Machine-learning estimates, not calculations

Task: estimate the ML-r2SCAN result for W on Zn moving with a neighbouring V_Zn [+2] in ZnTe (F-43m) (zinc-blende).
Answer: migration barrier 1.89 eV

Task: estimate the ML-estimated HSE06 result for F on O's site next to Li on Al's site in α-Al2O3.
Answer: binding energy of the complex formed via F_O(+1) + Li_Al(-2) → F_O–Li_Al(-1) 1.51 eV

Task: estimate the ML-HSE06 result for Li substituting for Mo paired with substitutional Zr on the Mo sublattice in 2H-MoS2.
Answer: binding energy (positive if they attract) (Li_Mo(-1) + Zr_Mo(-2) → Li_Mo–Zr_Mo(-3)) -0.14 eV

Q: What does ML-estimated HSE06 give for the nearest-neighbour pair of P occupying one O site and the Al-on-Zn substitution in wurtzite ZnO?
A: The neutral-state association energy is 1.67 eV.